Learned estimates of DFT results for possibly hypothetical materials.

Task: estimate the ML-RPBE result for the TaNiPt6 (110) surface (space group No. 69).
Answer: adsorption energy of N by RPBE 0.18 eV

Q: What does an ML model of the study of adsorption in HSE06+D4 (starting from r2SCAN's structures) give for the Li4La2Al2B5C (10-10) surface (space group No. 166)?
A: The adsorption energy of H by HSE06+D4 is -0.91 eV.